Surrogate-model predictions

## wurtzite AlN, Sn on Al's site next to Zr on Al's site
surrogate HSE06 results
remark: shallow levels aren't counted
ε(+2/0) above the valence band maximum: 3.65 eV

## ceria (CeO2), In substituting for Ce next to an extra, interstitial Li atom
estimated HSE06 results
remark: shallow levels aren't counted
transition level for +1/0 relative to the VBM: 0.63 eV

## beta-Si3N4, nearest-neighbor pair of rhenium replacing a silicon atom and arsenic on the nitrogen site
ML-estimated HSE06 results
remark: shallow levels aren't counted
position of the +2/+1 level above the VBM: 1.07 eV

## wurtzite ZnO, Ta_Zn substitution beside substitutional chlorine on the oxygen sublattice
ML-HSE06 results
remark: shallow levels aren't counted
transition level for +4/+3 relative to the VBM: 1.43 eV

## m-ZrO2, nearest-neighbour configuration of substitutional B on the Zr site and the V_O defect
surrogate HSE06 results
remark: shallow levels aren't counted
position of the -1/-2 level above the VBM: 5 eV

## monoclinic HfO2, Sn on Hf's site next to interstitial H
estimated HSE06 results
remark: shallow levels aren't counted
transition level above valence band (-1/-3): 4.81 eV

## wurtzite gallium nitride [P6_3mc], aluminum-on-gallium substitution next to an interstitial vanadium atom
surrogate HSE06 results
remark: shallow levels aren't counted
(+/2+) double donor level above the valence band: 2.11 eV

## 4H-SiC [P63mc], As-on-Si substitution next to Ag on the Si sublattice
ML-estimated HSE06 results
remark: shallow levels aren't counted
position of the -1/-2 level above the VBM: 2.06 eV

## bulk 2H-MoS2, Li at a Mo site next to Y on the Mo site
surrogate HSE06 results
remark: shallow levels aren't counted
-1/-2 ionization level above the VBM: 0.57 eV

## silicon, nearest-neighbor pair of a Mn interstitial and substitutional Sn on the Si sublattice
ML-predicted HSE06 results
remark: shallow levels aren't counted
+2/+1 charge-state transition energy above the VBM: 0.34 eV

## zinc-blende GaAs, Ba on Ga's site next to O on As's site
ML-estimated HSE06 results
remark: shallow levels aren't counted
ε(0/-2) − E_V: 1.26 eV

## β-Ga2O3 [C2/m], C_O substitution next to substitutional Fe on the Ga sublattice
estimated HSE06 results
remark: shallow levels aren't counted
thermodynamic -1/-2 level above the valence band: 4.17 eV

## zinc-blende InP [F-43m], Li on In's site next to interstitial O
surrogate HSE06 results
remark: shallow levels aren't counted
transition level above valence band (-1/-2): 0.61 eV

## rutile SnO2, tungsten replacing a tin atom beside a Be_Sn substitution
estimated HSE06 results
remark: shallow levels aren't counted
transition level above valence band (+1/0): 0.63 eV

## cubic diamond (C), Te on C's site next to Zn on C's site
surrogate HSE06 results
remark: shallow levels aren't counted
+1/0 charge-state transition energy above the VBM: 2.1 eV

## alpha-quartz SiO2, nearest-neighbour pair of one C atom in place of a host O atom and the Si monovacancy
ML-predicted HSE06 results
remark: shallow levels aren't counted
ε(+2/+1) referenced to the valence band edge: 3.52 eV

## bulk hexagonal BN, C on the N sublattice paired with Mg substituting for B at nearest-neighbour distance
ML-estimated HSE06 results
remark: shallow levels aren't counted
transition level above valence band (0/-1): 2.9 eV

## sinoite (Si2N2O), B occupying one Si site and the Sc-on-Si substitution side by side
ML-HSE06 results
remark: shallow levels aren't counted
+1/0 charge-state transition energy above the VBM: 0.39 eV

## zircon, ZrSiO4, As substituting for O paired with a Ni_i interstitial
ML-predicted HSE06 results
remark: shallow levels aren't counted
ε(0/-1) − E_V: 4.14 eV

## anatase TiO2, first-neighbour pair formed by interstitial Cr and F substituting for O
ML-predicted HSE06 results
remark: shallow levels aren't counted
transition level above valence band (+3/+2): 2.6 eV

## hafnon, HfSiO4, Ni_i interstitial beside niobium on the hafnium site
ML-predicted HSE06 results
remark: shallow levels aren't counted
location of ε(-2/-3) above the valence band edge: 6.8 eV

## HfZrO4 [Pc], In on Zr's site next to a vacancy of Zr, an ordered alloy
ML-estimated HSE06 results
remark: shallow levels aren't counted
thermodynamic -3/-5 level above the valence band: 2.18 eV

## SiGe, ordered as zinc blende (the real alloy is random), nearest-neighbor pair of potassium on the germanium site and boron replacing a germanium atom
estimated HSE06 results
remark: shallow levels aren't counted
+1/0 level relative to the VBM: 0.05 eV

## rutile GeO2 [P42/mnm], nearest-neighbour configuration of Be on the Ge sublattice and C occupying one O site
estimated HSE06 results
remark: shallow levels aren't counted
thermodynamic charge transition level (0/-2) from the valence band: 3.08 eV

## alpha-Al2O3, Li_Al-Zn_Al pair
estimated HSE06 results
remark: shallow levels aren't counted
thermodynamic 0/-1 level above the valence band: 1.17 eV

## crystalline InGaZnO4, with Ga and Zn ordered in rows, S at a site normally held by O next to La occupying one In site
estimated HSE06 results
remark: shallow levels aren't counted
energy of the +2/0 transition above the valence band top: 1.22 eV

## MgO [Fm-3m], Na on Mg's site next to interstitial Ni
ML-predicted HSE06 results
remark: shallow levels aren't counted
0/-1 level relative to the VBM: 4.58 eV

## 2H-WS2, nearest-neighbor pair of Be on the W site and B replacing a W atom
surrogate HSE06 results
remark: shallow levels aren't counted
E(-2/-3) − E_VBM: 1.2 eV